Estimated by a model fitted to DFT

Within estimated r²SCAN+rVV10, the α-W(110)/CrB4(100) interface is found to have an interfacial work of separation of 5.9 J/m2.
Within estimated r²SCAN+rVV10, the fcc Co(110)/LaNbO4(110) interface (remark: this method failed a lab check: work of separation) is found to have an interfacial work of separation of 1 J/m2.
Within estimated r²SCAN+rVV10, the hexagonal Co(10-11)/TiSi(001) interface is found to have an interfacial work of separation of 3.7 J/m2.
Within estimated r²SCAN+rVV10, the Ti8C5(01-15)/Nb(110) interface is found to have an interfacial work of separation of 3.8 J/m2.
Within estimated r²SCAN+rVV10, the Hf5Si3(10-11)/orthorhombic CsPbBr3(010) interface (remark: this method failed a lab check: work of separation) is found to have an interfacial work of separation of 1.8 J/m2.
Within estimated r²SCAN+rVV10, Be(0001) in contact with GeO2(100) (rutile structure) (remark: this method failed a lab check: a work of adhesion's change between two substrates) is found to have an interfacial work of separation of 1 J/m2.
Within estimated r²SCAN+rVV10, Fm-3m Ir2P(110) on Fm-3m RbF(100) (remark: this method failed a lab check: work of separation) is found to have an interfacial work of separation of 0.4 J/m2.
Within estimated r²SCAN+rVV10, the AgTcO4(001)/CdP2(100) interface is found to have an interfacial work of separation of 0.7 J/m2.